crystal, space group, case, theory, remark, result
crystalline TaMo/a-HfO₂ gate stack, -, -, ML-r2SCAN, a learned potential made the glass; this method failed a lab check, gate electrode EWF 3.89 eV
CsRbLi2Gd4S8, Cmcm, -, ML-r2SCAN, -, electron effective mass m* 0.76 m0
Cs₂SiTeS₂, C2/m, -, ML-r2SCAN+rVV10, -, B0 13.8 GPa
(001) LaAlSb surface, I4/mmm, -, ML-r2SCAN, -, energy of oxygen adsorption with the regularized-restored SCAN (r²SCAN) functional -0.92 eV
a-Ga₀.₃₈Ge₀.₃₃Se₀.₂₉, -, -, ML-r2SCAN+rVV10, a learned potential made the glass, material density 5.09 g cm⁻³
potassium orthostannate, P1̄, Al atom occupying a Sn lattice site, ML-DD-RSH-CAM, further charges may be stable, (0/+1) donor level above the valence band 2.38 eV
LiGdCr₂O₈, P2/c, evaluated at temperature T = 300 K, ML-r2SCAN, -, phonon thermal conductivity of the isotopically pure crystal 1.32 W/mK
junction between Al₀.₅Ga₀.₅Sb and CdSe grown on CdSe(110), -, -, ML-HSE06 with spin–orbit coupling, this method failed a lab check, CBO (CdSe relative to Al₀.₅Ga₀.₅Sb) -1.09 eV
Zn16PbSn7Si8As32, P-4, -, ML-r2SCAN, -, r2SCAN electronic dielectric constant 12.5
NbSnGeO6, Cm, -, ML-r2SCAN, -, electron effective mass m* 1.64 m0
BaCa₂Bi₂, Pnma, -, ML-HSE06+D3, -, ΔHf -1.07 eV/atom
(110) Y₄Ge₃S₁₂ surface, Cmc2₁, from the bulk band edges, ML-r2SCAN, -, E_vac − E_VBM 6.42 eV
selenium monoxide, P3₁21, -, ML-r2SCAN, -, ΔHf -0.37 eV/atom
Pd₃In₂Si₂, P2₁/m, -, ML-r2SCAN, -, B0 114 GPa
amorphous Zr₀.₅₇Ta₀.₂₁La₀.₁₄Cu₀.₀₈ alloy, -, -, ML-r2SCAN, a learned potential made the glass, material density 8.21 g cm⁻³
Hg1201, P4/mmm, "O diffusing interstitially, ion charge: -2, path: the easiest", ML-HSE06 on a learned potential's paths, -, diffusion energy barrier 1.01 eV